* Sr3In2Al4Si4P2 [C2/m, no. 12]: ML-revTPSS estimated E_gap 0.0 eV
* SnNb2O7 [Cm, no. 8], Nb vacancy migration, ion charge: 2, path: the easiest: ML-r²SCAN on a learned potential's paths migration barrier 2.3 eV
* Ca2Sn2O7 [Ima2]: ML-r2SCAN average electron effective mass 0.6 mₑ
* Na5TbW4O16 [I4_1/a, no. 88], tungsten–terbium anti-site defect pair, charge: 0: ML-r2SCAN formation energy of a pair of neighbouring anti-site defects 4.3 eV
* cubic SiC2N4(100)/cubic TaC(100) interface: ML-r²SCAN+rVV10 (remark: this method failed a lab check) work of separation (WoS) 1.4 J/m2
* FeTi on ZrO2, with 4.5 interfacial O atoms per nm²: ML-r2SCAN (remark: a learned potential made the glass) unrelaxed work of adhesion 4.1 J/m2
* MgZn3InS5 [P1, no. 1], Zn vacancy: ML-HSE06 (remark: further charges may be stable) acceptor ionization energy (0/−1) 0.7 eV
* CrB-type ThCo (011): an ML model of the study of adsorption in HSE06 (starting from r²SCAN's structures) E_ads of CO (HSE06) -2.2 eV
* InGaP (In fraction 0.875)/In0.0625Al0.5625Ga0.375As0.375Sb0.625 heterostructure, (001) orientation, at the in-plane lattice constant of GaAs: ML-HSE06+SOC (remark: this method failed a lab check) barrier height for electrons going from In0.875Ga0.125P to In0.0625Al0.5625Ga0.375As0.375Sb0.625 0.4 eV
* Rb2GeTeS2 [C2/m]: ML-r²SCAN+rVV10 G 7 GPa
* beta-tungsten, dilute Mo dopant: ML-r2SCAN dissolution energy from the elemental solute 0.0 eV
* Cd3Zn4Al4Se12 [P1, no. 1]: ML-GW (G0W0 from HSE06) estimated E_gap 3.0 eV
* LaTh31 [Pm-3m, no. 221]: ML-r2SCAN ωp 4.5 eV
* KCuCl3 (potassium copper trichloride) [P-1, no. 2]: ML-HSE06 estimated E_gap 2.9 eV
* K4P2Se6·4H2O [Cmce]: ML-r²SCANh (remark: without LO-TO splitting) highest optical phonon frequency at Γ 3472 cm^-1
* a-(HfO2)0.72(BaO)0.21(TiO2)0.07: ML-r2SCAN (remark: a learned potential made the glass) static k value 17
* Rh(001) on top of YTaO4(010) (M′-fergusonite structure): ML-r²SCAN+rVV10 (remark: this method failed a lab check) interfacial cleavage energy 1.1 J/m2
* Ag2BeSiS4 [I-4, no. 82], interstitial H atom: an ML model of the study of a defect (r²SCAN, against HSE06's band edges) (remark: further charges may be stable) formation energy of the defect with the Fermi level at mid-gap, under growth conditions that favour it 2.0 eV
* Li8Si3Ge6N14 (01-13) [P-3m1, no. 164]: ML-r²SCAN+rVV10 ionization potential (IP) 4.5 eV
* Pr4PdNa [F-43m]: ML-r²SCAN+rVV10 incompressibility 38 GPa
* CaYO2(NO3) [Cm, no. 8]: ML-r2SCAN static dielectric constant 9
* NiTiF6 [Fm-3m, no. 225], at 300 K: ML-r²SCAN+U lattice thermal conductivity κl in the absence of isotopic disorder 6 W/m-K
* MnZn3Ga8Te4S12 (101) [I-42m, no. 121], from the bulk band edges: ML-r²SCAN+rVV10 ionization potential (IP) 6.1 eV
* Na(110) on top of HfC(001) (rock salt structure): ML-r²SCAN+rVV10 (remark: this method failed a lab check) interfacial cleavage energy 0.9 J/m2
* HgTi4N3 [P63/mmc], (10-10) surface: ML-PBEsol E_vac − EF 3.6 eV
* Bi(0001) on top of LaAlO3(10−14) (rhombohedral perovskite structure): ML-r²SCAN+rVV10 (remark: this method failed a lab check) interfacial cleavage energy 0.4 J/m2
* CaYPdTe3 [Cmcm], Pd migration by the interstitial mechanism, charge: 1, path: the easiest: ML-HSE06 on a learned potential's paths migration barrier 0.5 eV
* Sr6Y2Al4O15 [C2], (001) surface: ML-r2SCAN surface energy 1.4 J/m2
* LiCdInF6 [P-6m2, no. 187]: ML-r2SCAN effective mass of a hole (m*h) 5 mₑ
* MgNiZn (011) [Imma, no. 74]: ML-r2SCAN surface energy 1.5 J/m2
* TaN(10-11) (P-6m2)/tetragonal Pr2O2Te(103) interface: ML-r²SCAN+rVV10 (remark: this method failed a lab check) work of separation (WoS) 2.2 J/m2
* 1L WS2 with a Zr0.8Ga0.2O1.63N0.18 overlayer: ML-r²SCAN with hybrid band edges (remark: a learned potential made the glass; this method failed a lab check) ΔEc (Zr0.8Ga0.2O1.63N0.18 relative to WS2) 1.3 eV